These calculated values have been blurred a little, so none is exact

approximate HSE06 predicts that the Mg_B-V_N complex in bulk hexagonal BN has a transition level for 0/-1 relative to the VBM of 4.2 eV.

approximate HSE06 gives a complex of N occupying one O site and Y on the Ge sublattice at nearest-neighbour separation in alpha-quartz GeO2 (P3121) (remark: N_O–Y_Ge can rearrange into a lower defect; the host may rearrange around N_O–Y_Ge(+1); the host may rearrange around N_O–Y_Ge(+2)) a transition level above valence band (+2/+1) of 1.81 eV.